# Surrogate-model predictions for real and hypothetical materials

W (space group Pm-3n, no. 223), Ti as a dilute alloying solute by ML-r2SCAN -> heat of solution from its element -0.39 eV
Ba0.5Pb0.5Hf0.75Ti0.25O3–PbZr0.25Sn0.75O3 heterointerface, strained to NdScO3 (001) by an ML model of a dielectric-dependent hybrid with spin–orbit coupling (remark: this method failed a lab check) -> hole barrier from the first layer into the second 0.03 eV